At the ML-r2SCAN meta-GGA level, the (10-13) surface of Ti4CSb2N (P-3m1, trigonal) shows a surface energy σ of 1.19 J m-2.
At the ML-r2SCAN meta-GGA level, the (100) surface of Ta2CBi (I41/amd) shows a vacuum work function of 3.94 eV.
At the ML-r2SCAN+rVV10 with HSE06 band edges level, As vacancy in InGaAs2 (P-4m2) (in the growth that favours it most) (remark: further charges may be stable) shows a defect formation enthalpy with the Fermi energy at midgap of 1.86 eV.
According to ML-r2SCAN meta-GGA, Ho2Ni4Ge3Sb (Cmmm) (remark: 4f levels left out) has a predicted electronic band gap of 0.00 eV.